# Predictions of a model fitted to DFT

Ga2H4K3MnO10 (P1) by ML-GW (G0W0@HSE06) → predicted bandgap 4.1 eV